Estimated by a model fitted to DFT

When Ba in interstitial configuration with charge +2 in WSe2 (space group P63/mmc) (bulk 2H) is calculated with ML-estimated r2SCAN, the migration barrier is 1.68 eV.

When a nearest-neighbor pair of a Ni atom at an interstitial site and F replacing an O atom in zincite (ZnO) is calculated with ML-HSE06 (remark: shallow levels aren't counted), the E(+3/+2) − E_VBM is 0.32 eV.

We ran ML-estimated HSE06 on the Al_Si-N_O complex in α-quartz SiO2 (space group P3221) and found that its binding energy (Fermi level at mid-gap) is -0.3 eV.

When the first-neighbour pair formed by Mg on the Ga sublattice and the Sr-on-Ga substitution in zinc-blende GaP is calculated with ML-HSE06, the reaction energy gain for Mg_Ga(-1) + Sr_Ga(0) → Mg_Ga–Sr_Ga(-1) is 0.16 eV.

When migration of interstitial Ru in ZnSe (space group F-43m) (zinc-blende, charge +1) is calculated with ML-estimated HSE06, the migration energy is 0.64 eV.

When P migration by the vacancy mechanism in HfSiO4 (space group I41/amd) (zircon-type, on O's site, paired with a vacancy of O, charge +3) is calculated with ML-predicted HSE06, the energy barrier for diffusion (excluding formation) is 2.64 eV.

We ran ML-estimated HSE06 on Mg occupying one Si site with the N_Si substitutional defect as its nearest neighbour in diamond cubic Si (space group Fd-3m) and found that its stabilization energy of the pair in Mg_Si(0) + N_Si(+1) → Mg_Si–N_Si(+1) is 2.08 eV.

When lithium hopping via vacancies in TiC (space group Fm-3m) (rock-salt, on Ti's site, paired with a vacancy of Ti) is calculated with ML-estimated r2SCAN, the migration enthalpy is 4.58 eV.